Estimated by a model fitted to DFT

Q: What does ML-estimated r2SCAN+rVV10 give for a Re(0001)/SrMg₂N₂(10-11) stack (remark: this method failed a lab check: work of separation)?
A: The ideal work of separation is 1.79 J/m2.

Task: estimate the ML-estimated r2SCAN+rVV10 result for a CaI₂(0001)/CuPN₂(110) stack.
Answer: ideal work of separation 0.33 J/m2

Task: estimate the ML-estimated r2SCAN+rVV10 result for a HfIr₃(100)/ThNi₂(10-11) stack.
Answer: ideal work of separation 4.77 J/m2

Q: What does ML-estimated r2SCAN+rVV10 give for a CrB(010)/TaC(100) stack?
A: The ideal work of separation is 3.78 J/m2.

Q: What does ML-estimated r2SCAN+rVV10 give for R-3m KPrO2(0001) on P-3m1 CaO2H2(0001)?
A: The ideal work of separation is 0.53 J/m2.

Task: estimate the ML-estimated r2SCAN+rVV10 result for a Pd₂B(101)/SnSe₂(0001) stack (remark: this method failed a lab check: work of separation).
Answer: ideal work of separation 0.87 J/m2

Q: What does ML-estimated r2SCAN+rVV10 give for R-3c Ni3C(01-12) on R-3c MgCO3(10-14) (remark: this method failed a lab check: work of separation)?
A: The ideal work of separation is 0.84 J/m2.

Q: What does ML-estimated r2SCAN+rVV10 give for a Cr₃C₂(001)/LiI(100) stack (remark: this method failed a lab check: work of separation)?
A: The ideal work of separation is 0.66 J/m2.